Machine-learning estimates, not calculations

Compound, Space group, System, Method, Remark, Result
β-Si3N4, P63/m, As_N-Nb_Si pair, ML-estimated HSE06, shallow levels aren't counted, thermodynamic +2/+1 level above the valence band 0.44 eV
monoclinic HfO2, -, substitutional Sr on the Hf site adjacent to an extra Fe atom between lattice sites, estimated HSE06, -, binding energy (positive if they attract) (Sr_Hf(-2) + Fe_i(+2) → Sr_Hf–Fe_i(0)) 1.42 eV
litharge-type SnO, -, nearest-neighbour pair of Ga at a site normally held by Sn and S substituting for O, ML-estimated HSE06, shallow levels aren't counted, ε(0/-1) above the valence band maximum 0.29 eV
zinc-blende SiC, -, Ta replacing a C atom beside substitutional Co on the Si sublattice, estimated HSE06, shallow levels aren't counted, +3/+2 ionization level above the VBM 0.02 eV
corundum (Al2O3), -, In at an Al site next to La substituting for Al, ML-HSE06, shallow levels aren't counted, transition level above valence band (0/-2) 7.54 eV
wurtzite AlN, P63mc, V_Al defect in the first coordination shell of substitutional Mn on the Al site, ML-HSE06, -, defect-pair binding energy for Mn_Al(0) + v_Al(-1) → Mn_Al–v_Al(-1) 0.83 eV
rutile SnO2, -, 1NN complex of one In atom in place of a host Sn atom with the S_O substitutional defect, ML-estimated HSE06, shallow levels aren't counted, transition level below conduction band (+1/-1) 1.07 eV
wurtzite GaN, -, Be_Ga-Na_Ga complex, ML-predicted HSE06, shallow levels aren't counted, -1/-2 thermodynamic level (from VBM) 1.14 eV
InGaZnO4, P2/m, "Ca-on-In substitution and a single N atom replacing O side by side, an ordered alloy", ML-HSE06, shallow levels aren't counted, transition level above valence band (+3/-1) 1.52 eV
diamond cubic Si, Fd-3m, selenium at a silicon site next to a copper atom at an interstitial site, ML-predicted HSE06, shallow levels aren't counted, (+1/0) level measured from the valence band maximum 0.89 eV
monoclinic ZrO2, P21/c, complex of Ge at a Zr site and a N_i interstitial, ML-HSE06, shallow levels aren't counted, transition level above valence band (+1/-1) 2.63 eV
HfZrO4, Pc, "interstitial Al diffusion, ordered ferroelectric, charge +1", surrogate HSE06, -, kinetic barrier to long-range diffusion 1.93 eV
zinc-blende BAs, -, Lu on the B sublattice with one Ga atom in place of a host As atom as its nearest neighbour, ML-predicted HSE06, shallow levels aren't counted, 0/-1 charge-state transition energy above the VBM 0.73 eV
MgO, Fm-3m, "0 state of mobile interstitial Ti, rock-salt", ML-HSE06, -, hopping barrier for long-range diffusion 0.63 eV
rutile TiO2, -, mobile interstitial Br [+3], surrogate HSE06, -, activation energy for migration 1.17 eV